Estimated by a model fitted to DFT

With estimated HSE06, we obtain for Cd_i [0] in SiC (P63mc) (4H) a migration barrier of 1.12 eV.